Formula  Method  Remark  ΔEf [eV atom⁻¹]
amorphous Si0.857C0.143:H (16 at.% H, ρ = 1.996 g/cm³)  ML-r²SCAN+rVV10  a learned potential made the glass  0.3
amorphous Ge23.1Zr7.59Zn3.1Bi0.69O65.52  ML-r²SCAN+rVV10  a learned potential made the glass  -2.1
amorphous Hf27.9Al3.8Sc2.8O65.6  ML-r²SCAN+rVV10  a learned potential made the glass  -3.7
amorphous Ga30Y37Se33  ML-r²SCAN+rVV10  a learned potential made the glass  -1.2
amorphous Co60Al28C12  ML-r2SCAN meta-GGA  a learned potential made the glass  0.0
amorphous Ta24.6Si3.9Mg1.2O70.4  ML-r²SCAN+rVV10  a learned potential made the glass  -3.0
amorphous Si23.4Hf9.9B6.3O29N31.4  ML-r²SCAN+rVV10  a learned potential made the glass  -2.0
amorphous Hf17.2Y16.5B2.9O63.4  ML-r²SCAN+rVV10  a learned potential made the glass  -3.7
amorphous Si77Al23 oxynitride with 43% N  ML-r²SCAN+rVV10  a learned potential made the glass  -2.1
amorphous germanium-arsenic-antimony-sulfur (8 at.% Ge, 14 at.% As, 12 at.% Sb and 66 at.% S)  ML-r²SCAN+rVV10  a learned potential made the glass  -0.1
amorphous Ta52Si21Zr14Ti13 oxide  ML-r²SCAN+rVV10  a learned potential made the glass  -3.1
amorphous Co87Hf9Ba4 oxide  ML-r²SCAN+rVV10  a learned potential made the glass  -1.9
amorphous Si20.4In7.6Ge4.8Zr1.7O65.4  ML-r²SCAN+rVV10  a learned potential made the glass  -2.5
amorphous Si0.793N0.207:H (8 at.% H, ρ = 2.011 g/cm³)  ML-r²SCAN+rVV10  a learned potential made the glass  -0.1
amorphous indium-germanium-antimony (81 at.% In, 14 at.% Ge and 5 at.% Sb)  ML-r²SCAN+rVV10  a learned potential made the glass  0.1
amorphous silicon-carbon-oxygen (53 at.% Si, 41 at.% C and 6 at.% O, ρ = 2.699 g/cm³)  ML-r²SCAN+rVV10  a learned potential made the glass  0.0
amorphous niobium-magnesium-nitrogen (51 at.% Nb, 26 at.% Mg and 23 at.% N, ρ = 2.698 g/cm³)  ML-r²SCAN+rVV10  a learned potential made the glass  -0.3
amorphous Si31.9Y1.7O66.4  ML-r²SCAN+rVV10  a learned potential made the glass  -3.0
amorphous Fe58In21Co12Zr9  ML-r2SCAN meta-GGA  a learned potential made the glass  0.1
amorphous Al23.8Zn20.3O55.9  ML-r²SCAN+rVV10  a learned potential made the glass  -2.5
amorphous iron-cobalt-titanium-gallium (60 at.% Fe, 24 at.% Co, 8 at.% Ti and 8 at.% Ga)  ML-r2SCAN meta-GGA  a learned potential made the glass  0.0
amorphous Ca27.4Al14.3Ti3.1O55.2  ML-r²SCAN+rVV10  a learned potential made the glass  -3.2
amorphous Mg37Si36Na27 oxide  ML-r²SCAN+rVV10  a learned potential made the glass  -2.8
amorphous Al31.1Si12.1O28.4N28.4  ML-r²SCAN+rVV10  a learned potential made the glass  -2.2